{"compound": "Mg3CdTe4", "space_group": "P-4m2", "system": "interstitial H, in the growth that favours it most", "method": "ML-r2SCAN+rVV10 with HSE06 band edges", "remark": "further charges may be stable", "E_form (EF at midgap) [eV]": 1.96}
{"compound": "Y3Hf(PO4)4", "space_group": "P1", "system": "Hf on P's site, in the growth that favours it most", "method": "ML-r2SCAN with HSE06 band edges", "remark": "further charges may be stable", "E_form (EF at midgap) [eV]": 1.27}
{"compound": "BiBS3", "space_group": "Pnma", "system": "interstitial S, in the growth that favours it most", "method": "ML-r2SCAN+rVV10 with HSE06 band edges", "remark": "further charges may be stable", "E_form (EF at midgap) [eV]": 1.09}
{"compound": "α-CdP2", "system": "substitutional Si impurity at the P site (SiP), in the growth that favours it most", "method": "ML-r2SCAN with HSE06 band edges", "remark": "further charges may be stable", "E_form (EF at midgap) [eV]": 1.14}
{"compound": "As1 In3 O4", "space_group": "P63", "system": "substitutional F impurity at the O site (FO), in the growth that favours it most", "method": "ML-r2SCAN with HSE06 band edges", "remark": "further charges may be stable", "E_form (EF at midgap) [eV]": 0.69}
{"compound": "triclinic BiNbO4", "system": "substitutional W impurity at the Nb site (WNb), in the growth that favours it most", "method": "ML-r2SCAN with HSE06 band edges", "remark": "further charges may be stable", "E_form (EF at midgap) [eV]": -0.84}
{"compound": "Cd7 Ge3 Se8 Te12 Zn10", "space_group": "P-3", "system": "substitutional Ti impurity at the Cd site (TiCd), in the growth that favours it most", "method": "ML-r2SCAN+rVV10 with HSE06 band edges", "remark": "further charges may be stable", "E_form (EF at midgap) [eV]": 1.45}
{"compound": "cobalt arsenide CoAs3", "space_group": "Im-3", "system": "substitutional Se impurity at the As site (SeAs), in the growth that favours it most", "method": "ML-r2SCAN with HSE06 band edges", "remark": "further charges may be stable", "E_form (EF at midgap) [eV]": 0.80}